Surrogate-model predictions for real and hypothetical materials (not first-principles results):

Calculations on an amorphous SiO$_2$/HfO$_2$ stack with an oxide layer whose cations are 75% terbium and 25% vanadium with ML-r2SCAN meta-GGA (remark: a learned potential made the glass; this method failed a lab check; the HfO2 is largely crystalline) yield a threshold shift of -0.31 V.
Calculations on a-SiO$_2$/a-HfO$_2$ (oxide layer: 50% Gd + 50% Sc, 3.6×10¹⁴ cations/cm²) with ML-r2SCAN meta-GGA (remark: a learned potential made the glass; this method failed a lab check; the HfO2 is largely crystalline) yield a threshold shift of -0.30 V.
Calculations on amorphous SiO2/HfO2 with an oxide layer of 50% W and 50% Nb with ML-r2SCAN meta-GGA (remark: a learned potential made the glass; this method failed a lab check; the HfO2 is largely crystalline) yield a threshold shift of -0.21 V.
Calculations on an amorphous SiO$_2$/HfO$_2$ stack with an oxide layer whose cations are 75% boron and 25% samarium with ML-r2SCAN meta-GGA (remark: a learned potential made the glass; this method failed a lab check; the HfO2 is largely crystalline) yield a threshold shift of -0.27 V.
With ML-r2SCAN meta-GGA, we obtain for an amorphous SiO$_2$/HfO$_2$ stack with an oxide layer whose cations are 50% radium and 50% zirconium (remark: a learned potential made the glass; this method failed a lab check; the HfO2 is largely crystalline) a threshold shift of -0.74 V.
Calculations on an amorphous SiO$_2$/HfO$_2$ stack with an oxide layer whose cations are 75% europium and 25% scandium with ML-r2SCAN meta-GGA (remark: a learned potential made the glass; this method failed a lab check; the HfO2 is largely crystalline) yield a threshold shift of -0.35 V.
Calculations on an amorphous SiO$_2$/HfO$_2$ stack with an oxide layer whose cations are 75% yttrium and 25% dysprosium with ML-r2SCAN meta-GGA (remark: a learned potential made the glass; this method failed a lab check; the HfO2 is largely crystalline) yield a threshold shift of -0.39 V.
Calculations on an amorphous SiO$_2$/HfO$_2$ stack with an oxide layer whose cations are 75% yttrium and 25% gallium with ML-r2SCAN meta-GGA (remark: a learned potential made the glass; this method failed a lab check; the HfO2 is largely crystalline) yield a threshold shift of -0.29 V.
Calculations on amorphous SiO2/HfO2 with an oxide layer of 75% Li and 25% Ni with ML-r2SCAN meta-GGA (remark: a learned potential made the glass; this method failed a lab check; the HfO2 is largely crystalline) yield a threshold shift of -0.93 V.
With ML-r2SCAN meta-GGA, we obtain for an amorphous SiO$_2$/HfO$_2$ stack with an oxide layer whose cations are 75% cerium and 25% lithium (remark: a learned potential made the glass; this method failed a lab check; the HfO2 is largely crystalline) a threshold shift of -0.61 V.
Calculations on an amorphous SiO$_2$/HfO$_2$ stack with an oxide layer whose cations are 50% gadolinium and 50% neodymium with ML-r2SCAN meta-GGA (remark: a learned potential made the glass; this method failed a lab check; the HfO2 is largely crystalline) yield a threshold shift of -0.52 V.
With ML-r2SCAN meta-GGA, we obtain for an amorphous SiO$_2$/HfO$_2$ stack with an oxide layer whose cations are 75% sodium and 25% phosphorus (remark: a learned potential made the glass; this method failed a lab check; the HfO2 is largely crystalline) a threshold shift of -1.28 V.
Calculations on an amorphous SiO$_2$/HfO$_2$ stack with an oxide layer whose cations are 75% silver and 25% actinium with ML-r2SCAN meta-GGA (remark: a learned potential made the glass; this method failed a lab check; the HfO2 is largely crystalline) yield a threshold shift of -0.92 V.
Calculations on an amorphous SiO$_2$/HfO$_2$ stack with an oxide layer whose cations are 75% molybdenum and 25% zirconium with ML-r2SCAN meta-GGA (remark: a learned potential made the glass; this method failed a lab check; the HfO2 is largely crystalline) yield a threshold shift of -0.21 V.
With ML-r2SCAN meta-GGA, we obtain for an amorphous SiO$_2$/HfO$_2$ stack with an oxide layer whose cations are 50% beryllium and 50% tin (remark: a learned potential made the glass; this method failed a lab check; the HfO2 is largely crystalline) a threshold shift of 0.02 V.
Calculations on an amorphous SiO$_2$/HfO$_2$ stack with an oxide layer whose cations are 75% protactinium and 25% tantalum with ML-r2SCAN meta-GGA (remark: a learned potential made the glass; this method failed a lab check; the HfO2 is largely crystalline) yield a threshold shift of -0.21 V.
With ML-r2SCAN meta-GGA, we obtain for an amorphous SiO$_2$/HfO$_2$ stack with an oxide layer whose cations are 75% magnesium and 25% tantalum (remark: a learned potential made the glass; this method failed a lab check; the HfO2 is largely crystalline) a threshold shift of -0.26 V.
With ML-r2SCAN meta-GGA, we obtain for an amorphous SiO$_2$/HfO$_2$ stack with an oxide layer whose cations are 50% aluminum and 50% protactinium (remark: a learned potential made the glass; this method failed a lab check; the HfO2 is largely crystalline) a threshold shift of -0.01 V.
With ML-r2SCAN meta-GGA, we obtain for an amorphous SiO$_2$/HfO$_2$ stack with an oxide layer whose cations are 75% yttrium and 25% zirconium (remark: a learned potential made the glass; this method failed a lab check; the HfO2 is largely crystalline) a threshold shift of -0.31 V.
Calculations on an amorphous SiO$_2$/HfO$_2$ stack with an oxide layer whose cations are 75% phosphorus and 25% lead with ML-r2SCAN meta-GGA (remark: a learned potential made the glass; this method failed a lab check; the HfO2 is largely crystalline) yield a threshold shift of -0.70 V.
With ML-r2SCAN meta-GGA, we obtain for an amorphous SiO$_2$/HfO$_2$ stack with an oxide layer whose cations are 75% indium and 25% tellurium (remark: a learned potential made the glass; this method failed a lab check; the HfO2 is largely crystalline) a threshold shift of -0.25 V.
Calculations on amorphous SiO2/HfO2 with an oxide layer of 75% Ge and 25% Ti with ML-r2SCAN meta-GGA (remark: a learned potential made the glass; this method failed a lab check; the HfO2 is largely crystalline) yield a threshold shift of -0.07 V.
With ML-r2SCAN meta-GGA, we obtain for an amorphous SiO$_2$/HfO$_2$ stack with an oxide layer whose cations are 75% protactinium and 25% yttrium (remark: a learned potential made the glass; this method failed a lab check; the HfO2 is largely crystalline) a threshold shift of -0.18 V.
With ML-r2SCAN meta-GGA, we obtain for an amorphous SiO$_2$/HfO$_2$ stack with an oxide layer whose cations are 50% titanium and 50% niobium (remark: a learned potential made the glass; this method failed a lab check; the HfO2 is largely crystalline) a threshold shift of -0.16 V.
Calculations on a-SiO$_2$/a-HfO$_2$ (oxide layer: 50% Hf + 50% Li, 3.6×10¹⁴ cations/cm²) with ML-r2SCAN meta-GGA (remark: a learned potential made the glass; this method failed a lab check; the HfO2 is largely crystalline) yield a threshold shift of -0.61 V.
Calculations on amorphous SiO2/HfO2 with an oxide layer of 50% La and 50% Na with ML-r2SCAN meta-GGA (remark: a learned potential made the glass; this method failed a lab check; the HfO2 is largely crystalline) yield a threshold shift of -1.20 V.
Calculations on an amorphous SiO$_2$/HfO$_2$ stack with an oxide layer whose cations are 75% lutetium and 25% cerium with ML-r2SCAN meta-GGA (remark: a learned potential made the glass; this method failed a lab check; the HfO2 is largely crystalline) yield a threshold shift of -0.32 V.
With ML-r2SCAN meta-GGA, we obtain for the a-SiO$_2$/strontium oxide/a-HfO$_2$ heterostructure (remark: a learned potential made the glass; this method failed a lab check; the HfO2 is largely crystalline) a threshold shift of -1.15 V.
Calculations on an amorphous SiO$_2$/HfO$_2$ stack with an oxide layer whose cations are 75% beryllium and 25% terbium with ML-r2SCAN meta-GGA (remark: a learned potential made the glass; this method failed a lab check; the HfO2 is largely crystalline) yield a threshold shift of -0.09 V.
With ML-r2SCAN meta-GGA, we obtain for amorphous SiO2/HfO2 with an oxide layer of 75% Ca and 25% Ga (remark: a learned potential made the glass; this method failed a lab check; the HfO2 is largely crystalline) a threshold shift of -0.66 V.
With ML-r2SCAN meta-GGA, we obtain for an amorphous SiO$_2$/HfO$_2$ stack with an oxide layer whose cations are 75% titanium and 25% indium (remark: a learned potential made the glass; this method failed a lab check; the HfO2 is largely crystalline) a threshold shift of -0.09 V.
With ML-r2SCAN meta-GGA, we obtain for a-SiO$_2$/a-HfO$_2$ (oxide layer: 50% Mg + 50% Bi, 3.6×10¹⁴ cations/cm²) (remark: a learned potential made the glass; this method failed a lab check; the HfO2 is largely crystalline) a threshold shift of -0.57 V.